Estimates, from a fitted model

Each compound, then its ML-estimated average atomic volume [Å^3]
Ta₀.₅Hf₀.₅N₀.₉₅O₁.₀₅ | 11.43
OsPb₂ | 22.4
Ca₃V₄Ba₂O₁₅ | 14.21
triclinic AlBaCOCl₄ (space group P1̄, triclinic) | 25.1
SrSiO₂ | 15.61
H8C12SeI2 (space group Pc) | 13.80
SnAs₁₀Se₄ | 24.5
ZnH₂Ba₂Br₃O₂ | 21.7
BiDySi₂ | 23.2
C₅H₄CuClO₃S | 12.17
PtHfSb | 19.40
GdK₃As₂O₈ | 15.97
SrZr2PbO6 | 14.06
KCoH₂C₃O₇ | 12.04
CuNdH₃SeO₇ | 11.45
Ti₀.₈₅Hf₀.₁₅C₀.₉ | 11.04
Gd₆I₇ | 34.1
Na₂P₂PtO₇ | 12.97
CuFeRbK₂F₈ | 15.12
Cu₂TiNa₂Se₄ | 22.1
H₂C₆SN₂Cl | 12.97
HoP₂Ru₂ | 15.31
EuH₆Au₃Ti₆N₆O₃ | 10.71
Pt₃SiY | 16.97
CuH₆C₂N₄O₄ | 9.34
NaPSi₂O₆ | 12.41
Sm0.95Pr0.05Cu2P2 | 16.50
Rb2Sb | 43.3
monoclinic Hf₂Ce₅KCl₁₀ (space group P2₁/c, monoclinic) | 28.5
AgS2Tl | 25.0
K₄ZrS₇TePb | 27.7
K₂B₈S₁₃ | 20.2